Approximate values: calculated results with some random noise added.

Note on Au in W at 450 K: minimum segregation energy with approximate DFT (r2SCAN) is -2.3 eV.
Within the approximate DFT (r2SCAN) approximation, the minimum segregation energy for O in Ta at 400 K takes the value -1.4 eV.
Going by approximate DFT (r2SCAN), the minimum segregation energy for a solid solution of fluorine in cobalt at a temperature of 700 K should be -1.91 eV.
For a solid solution of ruthenium in tantalum at a temperature of 700 K, the minimum segregation energy at the approximate DFT (r2SCAN) level of theory is about -0.4 eV.
Method: approximate DFT (r2SCAN); property: minimum segregation energy; structure: a solid solution of barium in aluminum at a temperature of 450 K; value: about -3.4 eV.
Our approximate DFT (r2SCAN) estimate of the minimum segregation energy for a solid solution of molybdenum in tungsten at a temperature of 800 K is -0.4 eV.
Result for a solid solution of ruthenium in tungsten at a temperature of 700 K, approximate DFT (r2SCAN) level, minimum segregation energy: about -1.6 eV.
For Re in Al at 550 K, the approximate DFT (r2SCAN) minimum segregation energy is -0.15 eV.
Within approximate DFT (r2SCAN), the minimum segregation energy for a solid solution of phosphorus in tantalum at a temperature of 450 K comes to about -3.14 eV.
Turning to a solid solution of germanium in tantalum at a temperature of 650 K, the approximate DFT (r2SCAN) minimum segregation energy amounts to -1.8 eV.
The approximate DFT (r2SCAN) functional places the minimum segregation energy for a solid solution of strontium in silver at a temperature of 800 K at -1.23 eV.
If you need the minimum segregation energy for a solid solution of gallium in palladium at a temperature of 650 K, approximate DFT (r2SCAN) gives about -0.74 eV.
